Task: estimate the ML-r²SCAN result for amorphous Si0.769N0.231:H (22 at.% H, mass density 2.543 g cm⁻³) (remark: a learned potential made the glass).
Answer: total dielectric constant (electronic + ionic) 13.9

Task: estimate the ML-r²SCAN result for amorphous In55Sn32Ga13 oxide (remark: a learned potential made the glass).
Answer: total dielectric constant (electronic + ionic) 15.3

Q: What does ML-r²SCAN give for amorphous Hf75Al15Ti10 oxide (remark: a learned potential made the glass)?
A: The total dielectric constant (electronic + ionic) is 18.4.

Q: What does ML-r²SCAN give for amorphous As29P37S34 (remark: a learned potential made the glass)?
A: The total dielectric constant (electronic + ionic) is 10.7.

Q: What does ML-r²SCAN give for amorphous Y-Al-P-Na-O (cation ratio Y:Al:P:Na = 55:26:10:9) (remark: a learned potential made the glass)?
A: The total dielectric constant (electronic + ionic) is 13.2.

Task: estimate the ML-r²SCAN result for amorphous Ti-La-Si-O (cation ratio Ti:La:Si = 54:26:20) (remark: a learned potential made the glass).
Answer: total dielectric constant (electronic + ionic) 20.5

Q: What does ML-r²SCAN give for amorphous arsenic-selenium-sulfur (6 at.% As, 24 at.% Se and 70 at.% S) (remark: a learned potential made the glass)?
A: The total dielectric constant (electronic + ionic) is 5.54.

Task: estimate the ML-r²SCAN result for amorphous Ta-Al-Ti-O (cation ratio Ta:Al:Ti = 65:24:11) (remark: a learned potential made the glass).
Answer: total dielectric constant (electronic + ionic) 15.8

Q: What does ML-r²SCAN give for amorphous Si-Ta-Zn-P-O (cation ratio Si:Ta:Zn:P = 60:24:9:7) (remark: a learned potential made the glass)?
A: The total dielectric constant (electronic + ionic) is 6.53.

Task: estimate the ML-r²SCAN result for amorphous Ge-B-Hf-O (cation ratio Ge:B:Hf = 39:36:25) (remark: a learned potential made the glass).
Answer: total dielectric constant (electronic + ionic) 7.8

Q: What does ML-r²SCAN give for amorphous P-Ga-Nb-Ta-O (cation ratio P:Ga:Nb:Ta = 66:18:9:7) (remark: a learned potential made the glass)?
A: The total dielectric constant (electronic + ionic) is 6.96.

Q: What does ML-r²SCAN give for amorphous Zn-Ge-Ga-In-O (cation ratio Zn:Ge:Ga:In = 74:13:8:5) (remark: a learned potential made the glass)?
A: The total dielectric constant (electronic + ionic) is 12.1.

Q: What does ML-r²SCAN give for amorphous Si-Ga-Sn-O (cation ratio Si:Ga:Sn = 42:29:29) (remark: a learned potential made the glass)?
A: The total dielectric constant (electronic + ionic) is 8.2.

Task: estimate the ML-r²SCAN result for amorphous Zr30Sc5.7O56N8.4 (remark: a learned potential made the glass).
Answer: total dielectric constant (electronic + ionic) 25.2

Q: What does ML-r²SCAN give for amorphous Ti-doped La2O3 (7 cation % Ti) (remark: a learned potential made the glass)?
A: The total dielectric constant (electronic + ionic) is 26.4.

Task: estimate the ML-r²SCAN result for amorphous La63Ti24Nb13 oxide (remark: a learned potential made the glass).
Answer: total dielectric constant (electronic + ionic) 24.4